At the ML-DFT (r2SCAN) level, MnFe4Ba6Si (C2/m, monoclinic) shows a bulk modulus B of 18 GPa.
At the ML-DFT (r2SCAN) level, HoHfSi (P4/nmm, tetragonal) shows a bulk modulus B of 96 GPa.
According to ML-DFT (r2SCAN), Ta4N2AsTe (P-6m2, hexagonal) has a rigidity modulus of 103 GPa.
At the ML-r²SCAN+rVV10 with HSE06 band edges level, GaTe (20-1) with a CaSe (100) overlayer shows a valence band offset E_v(CaSe) − E_v(GaTe) of 0.0 eV.